Compound  Space group  Functional  Result
C18H16Br2O4Pd  P-1  ML-r2SCAN+rVV10  hole density of states mass 10 m_e
KLiTe4F18  P-1  ML-r2SCAN shifted to the HSE06 gap  birefringence at 589 nm 0.06
Cs2AgSrF6  I4/mmm  ML-r2SCAN meta-GGA  density 4.9 g/cm³
Na16Zn8ZrSi7Se32  I-4  ML-r2SCANh  estimated band gap with spin-orbit coupling 3.0 eV
BiSb3P2O10  I4_1/amd  ML-r2SCAN+U  vibrational free energy (298 K) 40 meV/atom
Fr3Ca2Cl7  I4/mmm  ML-r2SCAN+rVV10  electron mass (in the ab plane) 0.4 m_e
Ba2CaSi6O6N6  R-3  ML-r2SCAN meta-GGA  total infrared intensity 19987 km/mol
Fe2CrScO6  C2/m  ML-r2SCAN+U shifted to the HSE06 gap  direct absorption at 589 nm 0 per μm